Formula	Space group	Functional	Result
CoAl2Fe3	#164	ML-r2SCAN meta-GGA	Poisson's ratio σ 0.282
Nb5SrBaO9	#147	ML-r2SCAN meta-GGA	B/G ratio 1.82
InCuBa2O3S	#129	ML-r²SCAN shifted to the HSE06 gap	no(589 nm) 2.35
Rh4ZnB4	#86	ML-DFT (PBEsol)	DOS at the Fermi level 0.389 per eV per atom